Learned estimates of DFT results for possibly hypothetical materials (not first-principles results):

We ran ML-r2SCAN meta-GGA on ZrHg5 in Cmmm and found that its predicted band gap is 0.00 eV.
When Ag8Al8OS15 in C2 is calculated with ML-HSE06 hybrid DFT, the predicted band gap is 2.82 eV.
When hexagonal AlMg2CuSe4 in P-6c2, no. 188 is calculated with ML-r2SCAN+rVV10, the enthalpy of formation is -1.02 eV per atom.
When the (113) surface plane of tetragonal In5Zr3Y6O4 in P4/nmm, no. 129 is calculated with an ML model of the study of adsorption in HSE06 (starting from r2SCAN's structures), the ΔE_ads(H2O) at the HSE06 level is -1.05 eV.
When the (131) surface plane of orthorhombic Zn2Pt2Mn in Cmmm, no. 65 is calculated with ML-RPBE, the nitrogen adsorption energy calculated with the RPBE functional is 0.75 eV.
When hexagonal Zn6MgN4 in P-62c, no. 190 is calculated with ML-HSE06 hybrid DFT, the predicted band gap is 0.07 eV.
We ran ML-r2SCAN meta-GGA on cubic SrAl2SeO6 in Fm-3m, no. 225 and found that its mh is 1.73 m0.
We ran ML-HSE06 hybrid DFT on triclinic Sn9Ca11As16 in P1, no. 1 and found that its predicted band gap is 0.88 eV.
When a S dopant on a P site (S_P) in triclinic SnMg2Cs14P7Se39 in P-1, no. 2 is calculated with ML-r2SCAN+rVV10 with HSE06 band edges (remark: further charges may be stable), the (0/+1) charge transition level above the VBM is 0.71 eV.
When an isolated Zr solute atom in body-centered cubic elemental tantalum is calculated with ML-r2SCAN meta-GGA, the solution enthalpy referenced to the pure solute element is 0.67 eV.
We ran ML-r2SCAN with HSE06 band edges on a vacant B site (Vac_B) in rhombohedral trimagnesium diborate in R-3c, no. 167 (remark: further charges may be stable) and found that its (0/+1) charge transition level above the VBM is 2.09 eV.
When trigonal USI6 in P-31m, no. 162 is calculated with ML-r2SCAN+D4, the predicted band gap is 0.90 eV.
We ran ML-r2SCAN+rVV10 on the AgMg(110)/vanadium monoboride (111) interface (remark: this method failed a lab check) and found that its interfacial cleavage energy is 2.59 J m⁻².
When triclinic ZrRb4O4 in P-1, no. 2 is calculated with ML-r2SCAN meta-GGA, the enthalpy of formation is -2.19 eV per atom.
We ran ML-r2SCAN+U+rVV10 on monoclinic Cs2Mo3O19P5 in P21/m, no. 11 and found that its predicted band gap is 0.96 eV.
When boron-carbon-nitrogen glass (39 at.% B, 52 at.% C and 9 at.% N, 2.449 g/cc) is calculated with ML-r2SCAN+rVV10 (remark: a learned potential made the glass), the Young's modulus is 303 GPa.
We ran ML-r2SCAN+rVV10 on amorphous Y56Hf44 oxynitride with 20% N (remark: a learned potential made the glass) and found that its Young's modulus is 125 GPa.
We ran ML-r2SCAN, quasi-harmonic to first order on rhombohedral WTi4Sc3N8 in R-3m, no. 166 and found that its r²SCAN orientation-averaged coefficient of linear thermal expansion at room temperature is 7.6 10⁻⁶/K.
When orthorhombic ZnTb2S4 in Pnma, no. 62 is calculated with ML-HSE06 hybrid DFT (remark: 4f levels left out), the predicted band gap is 3.33 eV.
When Al20Lu15.7Si3.5O60.7 glass is calculated with ML-r2SCAN with HSE06's shift (remark: a learned potential made the glass; this method failed a lab check), the predicted Tauc optical gap is 5.63 eV.
We ran ML-HSE06 hybrid DFT on monoclinic Ti3Mg4O10 in C2, no. 5 and found that its ε_inf is 3.87.
We ran ML-r2SCAN+rVV10 on I-4 ZnAl2Se4(001) on R-3m Sb2Te2Se(0001) (remark: this method failed a lab check) and found that its work of separation (WoS) is 0.35 J m⁻².
When Al2SbAsO8 in P2 is calculated with ML-r2SCAN+rVV10, the mh is 2.31 m0.
When trigonal ReUO6 in P-3, no. 147 is calculated with ML-r2SCAN+rVV10, the enthalpy of formation is -2.48 eV per atom.